ML-r2SCAN+rVV10 with HSE06 band edges predicts that monolayer WS2 on Mo(111) (remark: this method failed a lab check) has an electron barrier of 0.67 eV.
ML-r2SCAN+rVV10 predicts that the (130) surface of KSc3O5 [Cmcm] has an ionization potential of 4.79 eV.
ML-HSE06 gives SrAl2As2O7 [R32] an electronic permittivity of 2.80.
ML-r2SCAN predicts that the (211) surface of GeSn15O32 [Fmmm] has a surface energy of 1.54 J/m².